Neural-network predictions for possibly hypothetical materials.

With ML-r2SCAN+rVV10, we obtain for 2L-CoC₂N₂S₂ (remark: this method failed a lab check) a work of separation of 0.22 J/m².
With ML-r2SCAN+rVV10, we obtain for 2L-ThTe₂I₂ (remark: this method failed a lab check) a work of separation of 0.21 J/m².
With ML-r2SCAN+rVV10, we obtain for bilayer InGaS3 (remark: this method failed a lab check) a work of separation of 0.26 J/m².
Calculations on 2L-TlSiTe₃ with ML-r2SCAN+rVV10 (remark: this method failed a lab check) yield a work of separation of 0.31 J/m².
Calculations on 2L-MnSe with ML-r2SCAN+rVV10 (remark: this method failed a lab check) yield a work of separation of 0.35 J/m².
With ML-r2SCAN+rVV10, we obtain for 2L-Ta₂MoS₆ (remark: this method failed a lab check) a work of separation of 0.37 J/m².
With ML-r2SCAN+rVV10, we obtain for 2L-Nb₂FeS₆ (remark: this method failed a lab check) a work of separation of 0.34 J/m².
With ML-r2SCAN+rVV10, we obtain for 2L-MnPS₄ (remark: this method failed a lab check) a work of separation of 0.26 J/m².
Calculations on 2L-Ti₅P₂S₄ with ML-r2SCAN+rVV10 (remark: this method failed a lab check) yield a work of separation of 0.40 J/m².
With ML-r2SCAN+rVV10, we obtain for 2L-CrAgP₂Se₆ (remark: this method failed a lab check) a work of separation of 0.26 J/m².
With ML-r2SCAN+rVV10, we obtain for 2L-LuI(OH)₂ (remark: this method failed a lab check) a work of separation of 0.65 J/m².
Calculations on 2L-CrCu₂S₄ with ML-r2SCAN+rVV10 (remark: this method failed a lab check) yield a work of separation of 0.32 J/m².
Calculations on 2L-Ta₂PtS₆ with ML-r2SCAN+rVV10 (remark: this method failed a lab check) yield a work of separation of 0.34 J/m².
Calculations on 2L-Nb₃Cl₈ with ML-r2SCAN+rVV10 (remark: this method failed a lab check) yield a work of separation of 0.23 J/m².
Calculations on 2L-Nb₃RhSe₈ with ML-r2SCAN+rVV10 (remark: this method failed a lab check) yield a work of separation of 0.36 J/m².
With ML-r2SCAN+rVV10, we obtain for 2L-VCo₂Te₂ (remark: this method failed a lab check) a work of separation of 0.38 J/m².
With ML-r2SCAN+rVV10, we obtain for 2L-MoO₂F₂ (remark: this method failed a lab check) a work of separation of 0.30 J/m².
With ML-r2SCAN+rVV10, we obtain for 2L-AuAlAs₂Se₆ (remark: this method failed a lab check) a work of separation of 0.28 J/m².
Calculations on 2L-CuF(OH) with ML-r2SCAN+rVV10 (remark: this method failed a lab check) yield a work of separation of 0.86 J/m².
Calculations on 2L-Pd₅As₂Te₄ with ML-r2SCAN+rVV10 (remark: this method failed a lab check) yield a work of separation of 0.58 J/m².
With ML-r2SCAN+rVV10, we obtain for bilayer TaI2 (remark: this method failed a lab check) a work of separation of 0.26 J/m².
With ML-r2SCAN+rVV10, we obtain for 2L-RhTeCl (remark: this method failed a lab check) a work of separation of 0.29 J/m².
With ML-r2SCAN+rVV10, we obtain for 2L-WS₂ (remark: this method failed a lab check) a work of separation of 0.34 J/m².
With ML-r2SCAN+rVV10, we obtain for bilayer Au2S (remark: this method failed a lab check) a work of separation of 0.36 J/m².